ML estimates for known or invented materials

Crystal & Space group & Theory & Ionization potential [eV] \\
\hline
(110) Pb$_{3}$Sn$_{2}$Ag$_{3}$P$_{6}$ surface & I$\bar{4}$3m & ML-r2SCAN & 4.9 \\